# Neural-network predictions for known or invented materials

* a-As6Sb17Te63Se14 (at.%): ML-r2SCAN+rVV10 (remark: a learned potential made the glass) formation energy 0.04 eV/atom
* a-(TeO2)0.516(SiO2)0.385(La2O3)0.099: ML-r2SCAN+rVV10 (remark: a learned potential made the glass) formation energy -2.21 eV/atom
* a-As40Se52S8 (at.%): ML-r2SCAN+rVV10 (remark: a learned potential made the glass) formation energy -0.03 eV/atom
* a-(ZnO)0.494(ZrO2)0.382(In2O3)0.124: ML-r2SCAN+rVV10 (remark: a learned potential made the glass) formation energy -2.46 eV/atom
* amorphous Si82Hf18 oxynitride with 10% N: ML-r2SCAN+rVV10 (remark: a learned potential made the glass) formation energy -2.85 eV/atom
* amorphous Ta40Te40W20 oxide: ML-r2SCAN+rVV10 (remark: a learned potential made the glass) formation energy -2.16 eV/atom
* a-HfO2–GeO2–SiO2 (59 mol% HfO2, 23 mol% GeO2, 18 mol% SiO2): ML-r2SCAN+rVV10 (remark: a learned potential made the glass) formation energy -3.10 eV/atom
* a-Ta19Se48S33 (at.%): ML-r2SCAN+rVV10 (remark: a learned potential made the glass) formation energy -0.48 eV/atom
* a-Si3As24Se73 (at.%): ML-r2SCAN+rVV10 (remark: a learned potential made the glass) formation energy -0.02 eV/atom
* amorphous Si38Mg34Zr28 oxide: ML-r2SCAN+rVV10 (remark: a learned potential made the glass) formation energy -3.19 eV/atom
* Mo55W45 metallic glass (at.%): ML-DFT-r2SCAN (remark: a learned potential made the glass) formation energy 0.38 eV/atom
* a-(B2O3)0.48(SiO2)0.374(P2O5)0.146: ML-r2SCAN+rVV10 (remark: a learned potential made the glass) formation energy -2.56 eV/atom
* amorphous Y0.58Al0.31Zr0.11O1.018N0.358: ML-r2SCAN+rVV10 (remark: a learned potential made the glass) formation energy -3.06 eV/atom
* a-(SrO)0.837(La2O3)0.087(Ta2O5)0.076: ML-r2SCAN+rVV10 (remark: a learned potential made the glass) formation energy -3.17 eV/atom
* a-N46Si40H14 (density 2.081 g/cm³): ML-r2SCAN+rVV10 (remark: a learned potential made the glass) formation energy -0.81 eV/atom
* a-(Ta2O5)0.52(La2O3)0.48: ML-r2SCAN+rVV10 (remark: a learned potential made the glass) formation energy -3.44 eV/atom